Surrogate-model predictions

Task: estimate the estimated r²SCAN+rVV10 result for Pnma PtSi(101) on Cmcm TaB(010).
Answer: separation work 4.57 J m-2

Task: estimate the estimated r²SCAN+rVV10 result for MAX-phase Ti<sub>2</sub>GaN(0001) grown on rhombohedral Bi<sub>3</sub>Se<sub>4</sub>(0001).
Answer: separation work 3.43 J m-2

Q: What does estimated r²SCAN+rVV10 give for chalcopyrite AgAlTe<sub>2</sub>(110) grown on tetragonal CuBSe<sub>2</sub>(110)?
A: The separation work is 0.33 J m-2.

Q: What does estimated r²SCAN+rVV10 give for 3C-Ag(110) grown on cubic InP(111)A (remark: this method failed a lab check: work of separation)?
A: The separation work is 1.52 J m-2.